# A fitted model's guesses for known or invented materials (not first-principles results)

When In2Sc4O9 (P-3c1) is calculated with ML-DFT-r2SCAN, the hole mass is 3.6 m_e.